Surrogate-model predictions

estimated r2SCAN+rVV10 predicts that ScS (100) [Fm-3m] covered by Ta2C (0001) [P-3m1] has a work of separation (WoS) of 2.37 J m⁻².
estimated r2SCAN+rVV10 gives AlInAs2 (100) [P-4m2] [zincblende (110)] covered by GaSb (110) [F-43m] a work of separation (WoS) of 1.58 J m⁻².
estimated r2SCAN+rVV10 predicts that ThRh3 (110) [Pm-3m] covered by ScAl3 (110) [Pm-3m] has a work of separation (WoS) of 5.31 J m⁻².
estimated r2SCAN+rVV10 predicts that Sm2O2S (01-11) [P-3m1] covered by LiBr (100) [Fm-3m] has a work of separation (WoS) of 0.6 J m⁻².
estimated r2SCAN+rVV10 gives Fm-3m HgPo(100) on I-4 ZnIn2Te4(100) (remark: this method failed a lab check: work of separation) a work of separation (WoS) of 0.32 J m⁻².
estimated r2SCAN+rVV10 predicts that Pm-3m Cu3Au(100) on Fm-3m Ir(100) has a work of separation (WoS) of 5.38 J m⁻².
estimated r2SCAN+rVV10 gives CuMnAs (001) [P4/nmm] covered by HfW2 (100) [Fd-3m] a work of separation (WoS) of 4.51 J m⁻².
estimated r2SCAN+rVV10 predicts that Ta (110) [Im-3m] covered by SmRh (110) [Pm-3m] has a work of separation (WoS) of 3.72 J m⁻².
estimated r2SCAN+rVV10 gives Pm-3m NbRh3(100) on Fm-3m PtIn2(110) a work of separation (WoS) of 3.18 J m⁻².
estimated r2SCAN+rVV10 predicts that HfB2 (11-20) [P6/mmm] covered by LuMg (100) [Pm-3m] has a work of separation (WoS) of 3.89 J m⁻².
estimated r2SCAN+rVV10 predicts that F-43m CdSe(110) on I4/mmm Na3PaF8(110) has a work of separation (WoS) of 0.3 J m⁻².
estimated r2SCAN+rVV10 gives the Co2Si-type Ni2Si (210)–Ce (001) interface (remark: this method has passed no lab check, and failed one on pairs that react) an interfacial cleavage energy of 3.23 J m⁻².
estimated r2SCAN+rVV10 predicts that Ba(110) on W2B(101) (CuAl2 structure) (remark: this method has passed no lab check, and failed one on pairs that react) has an interfacial cleavage energy of 2.21 J m⁻².
estimated r2SCAN+rVV10 gives R-3m KLaO2(10-14) on R3m GeTe(11-20) a work of separation (WoS) of 0.48 J m⁻².
estimated r2SCAN+rVV10 gives BaAg5 (11-21) [P6/mmm] covered by HoHg (100) [Pm-3m] a work of separation (WoS) of 2.2 J m⁻².
estimated r2SCAN+rVV10 predicts that MgCl2 (0001) [P-3m1] covered by Mo2C (101) [Pbcn] (remark: this method failed a lab check: work of separation) has a work of separation (WoS) of 0.47 J m⁻².
estimated r2SCAN+rVV10 predicts that P63/mmc Ru(10-10) on Fm-3m Co2MnSn(100) has a work of separation (WoS) of 5.01 J m⁻².
estimated r2SCAN+rVV10 gives Fd-3m YNi2(110) on Pnma SrGd2O4(001) (remark: this method failed a lab check: work of separation) a work of separation (WoS) of 1.72 J m⁻².
estimated r2SCAN+rVV10 predicts that Cmcm Zr3AlN(001) on F-43m BeTe(110) (remark: this method failed a lab check: work of separation) has a work of separation (WoS) of 1.26 J m⁻².
estimated r2SCAN+rVV10 predicts that the lithium niobate-type LiTaO3 (11−20)–Sr (111) interface (remark: this method failed a lab check: a work of adhesion's change between two substrates) has an interfacial cleavage energy of 1.42 J m⁻².
estimated r2SCAN+rVV10 gives the δ-MoN-type MoN (0001)–Zn (0001) interface (remark: this method has passed no lab check, and failed one on pairs that react) an interfacial cleavage energy of 1.97 J m⁻².
estimated r2SCAN+rVV10 gives Fm-3m Ir2P(100) on Pbam Bi2Al4O9(001) (remark: this method failed a lab check: work of separation) a work of separation (WoS) of 1.05 J m⁻².
estimated r2SCAN+rVV10 gives ScNbO4 (110) [P2/c] covered by Ni2Si (100) [Pnma] (remark: this method failed a lab check: work of separation) a work of separation (WoS) of 1.23 J m⁻².
estimated r2SCAN+rVV10 predicts that P63/mmc Nb2GaC(0001) on Fd-3m MgRh2O4(111) (remark: this method failed a lab check: work of separation) has a work of separation (WoS) of 4.13 J m⁻².